Rough figures, taken from calculations and perturbed at random.

The vacancy–solute binding energy (positive values indicate attraction) obtained with approximate r²SCAN for diffusion of nickel-site molybdenum via nickel vacancies in Ni (Fm-3m, cubic, fcc) is 0.07 eV.
Going by approximate dielectric-dependent hybrid + SOC, the conduction band step from β-Al1.5In0.5O3 to β-Al0.75Ga1.25O3 for the β-(Al0.75In0.25)2O3/β-(Al0.375Ga0.625)2O3 heterojunction, strained to β-Ga2O3 (010) should be -0.02 eV.
Approximate r2SCAN+rVV10 | the Nb4N5 (001)/Ti3InN (100) interface | work of separation W_sep | 4.17 J/m^2
When As_Ge on the film side of the a-Ti0.62(Si,Ge)0.38/Si0.5Ge0.5 interface (site 7, coordinated by 8 Ti and 1 Si, sample 1) is treated with approximate r2SCAN (VASP, unrelaxed, k points: 2), the electron Schottky barrier shift Δφ_Bn is about -0.11 eV.
With approximate r²SCAN, the unrelaxed W_sep for technetium on top of hafnium oxide (remark: a learned potential made the glass) is 2.40 J/m^2.
The entry for a zinc divacancy (Va_Zn–Va_Zn) in wurtzite ZnO (remark: the host may rearrange around v_Zn–v_Zn(-1)) records the approximate PBE0 trap level E_t − E_v (3−/−) as 2.3 eV.
As for a vertical lead iodide/Bi2Te2Se heterostructure of monolayers (remark: this method failed a lab check: barrier for holes), the valence band step from PbI2 to Bi2Te2Se with approximate r2SCAN+rVV10 with HSE06 band edges comes out at about 1.74 eV.
Approximate HSE segregation energy relative to bulk silicon for the Si0.75Ge0.25/Si(001) heterostructure with an interfacial Ge or Si atom replaced by Sn (incorporated dose: 1.69x10^14 at/cm2) (remark: the alloy is an ordered stand-in): -0.04 eV.
